- tetragonal Ag2F2SSr2Te (P4mm): ML-r²SCAN electron density of states mass 0.29 m_e
- monoclinic Mn2O6W (Cm): ML-r2SCAN+U electron density of states mass 3.5 m_e